Surrogate-model predictions

[ML-predicted r²SCAN+rVV10] Pm-3m YPd3(111) grown on Fm-3m Al(111): work of separation per unit area = 3.36 J/m²
[ML-predicted r²SCAN+rVV10] Cmcm Hf3AlN(010) on C2/m CuAl(11-2): work of separation per unit area = 3.92 J/m²